1. C1 Sb1 Se1(100) surface in P213, #198: ML-r2SCAN+rVV10 E_vac − E_F 4.54 eV
2. Al11 Cu4 P5(001) surface in Cmm2, #35: ML-DFT (r2SCAN) E_vac − E_F 4.45 eV
3. C1 Sc1 Te1 Y1(10-10) surface in P63mc, #186: ML-DFT-PBEsol E_vac − E_F 4.00 eV
4. C1 La2 Sb2 Y2(001) surface in I4/mmm, #139: ML-r2SCAN+rVV10 E_vac − E_F 2.36 eV
5. Au4 Cr1(10-2) surface in C2, #5: ML-DFT-PBEsol E_vac − E_F 4.95 eV
6. Zn3Si4Mo3P2Pd3 in Immm, (001) surface: ML-DFT (r2SCAN) E_vac − E_F 4.50 eV
7. Co1 Ni1 Si2(11-20) surface in R3m, #160: ML-DFT (r2SCAN) E_vac − E_F 4.95 eV
8. Ir1 Mo1 O6 Sr2(001) surface in P-1, #2: ML-DFT (r2SCAN) E_vac − E_F 2.87 eV